- Bi₂Sc₄S₉ [P-3c1, no. 165]: ML-DFT (r2SCAN) electron effective mass m* 1.52 m_0